monoclinic K4Zr3In3AuF22 in P2_1 by ML-r2SCAN -> E_f -3.2 eV per atom